Crystal	Space group	Case	Method	Remark	(0/-) acceptor level above the valence band [eV]
erbium copper sulfide (ErCuS2)	Pnma	rhodium on the copper site	ML-r²SCAN with HSE06 band edges	further charges may be stable; 4f levels left out	1.90
Cu2HgSiSe2S2	Fmm2	arsenic on the selenium site	ML-HSE06	further charges may be stable	0.59
copper tungsten oxide (Cu2WO6)	P2_1	tungsten-on-oxygen antisite	ML-r²SCAN with HSE06 band edges	further charges may be stable	1.58
barium magnesium bismuth fluoride (BaMgBiF)	P4/nmm	carbon on the bismuth site	ML-DD-RSH-CAM	further charges may be stable	0.93
bismuth mercury tungsten oxide (BiHgW2O8)	P-1	niobium on the tungsten site	ML-HSE06	further charges may be stable	0.52
Ag2InGaO4	P-3m1	C on O's site	ML-r²SCAN with HSE06 band edges	further charges may be stable	1.56
lithium aluminum telluride (LiAlTe2)	I-42d	silicon on the aluminum site	ML-r²SCAN+rVV10 with HSE06 band edges	further charges may be stable	2.08
CaSi(BO3)2	R-3	Co on B's site	ML-HSE06	further charges may be stable	3.29
Ga7AlP8	F-43m	C on P's site	ML-r²SCAN with HSE06 band edges	further charges may be stable	0.04
Mg12Bi7Sb	R-3	Sb vacancy	ML-DD-RSH-CAM	further charges may be stable	0.81
Sr2VN3	C2/c	interstitial V	ML-DD-RSH-CAM	further charges may be stable	2.49
Ca4Sb2O	I4/mmm	Li on Ca's site	ML-r²SCAN+rVV10 with HSE06 band edges	further charges may be stable	0.00